Surrogate-model predictions

YIr₂(111) (Fd3̄m) covered by RuB₂(100) (Pmmn) / ML-r2SCAN+rVV10 / ideal work of separation (W_sep) 4.01 J m-2
Fd-3m YNi2(110) on Im-3m Ta(110) / ML-r2SCAN+rVV10 / ideal work of separation (W_sep) 4.17 J m-2